Estimated by a model fitted to DFT

surrogate HSE06 gives the N_{O}-Ba_{Zr} associate in monoclinic zirconia (remark: shallow levels aren't counted) an E(+2/0) - E_VBM of 2.04 eV. ML-HSE06 predicts that Ag on Si's site next to interstitial Mn in diamond cubic Si (space group Fd-3m) (remark: shallow levels aren't counted) has an E(+2/+1) - E_VBM of 0.09 eV. ML-r²SCAN predicts that interstitial N (Nᵢ) diffusion in rhombohedral lanthanum aluminate (triply negative) has a migration barrier of 1.76 eV. estimated HSE06 gives interstitial vanadium diffusion in zinc-blende gallium arsenide (singly positive) a migration barrier of 0.94 eV. surrogate r²SCAN gives interstitial Ru (Ruᵢ) diffusion in zinc-blende gallium antimonide (net charge 0) a migration barrier of 0.75 eV. ML-estimated HSE06 predicts that the La_{Hf}-Ba_{Hf} associate in ordered Hf₀.₅Zr₀.₅O₂ (space group Pc) (chemically ordered alloy) has a binding energy E_b for (Ba_{Hf}-La_{Hf})[+2] formed from Ba_{Hf}[+1] + La_{Hf}[+1] (positive = bound) of 0.16 eV. ML-estimated HSE06 predicts that Sn on Zn's site next to a vacancy of Ga in InGaZnO4 (space group P2/m) (an ordered alloy) has a binding energy E_b for (Sn_{Zn}-V_{Ga})[+2] formed from Sn_{Zn}[+2] + V_{Ga}[0] (positive = bound) of 0.51 eV. ML-predicted HSE06 gives the Crᵢ-Hf_{In} associate in bixbyite indium oxide (space group Ia3̄) a binding energy E_b for neutral defects (positive = bound) of 0.11 eV.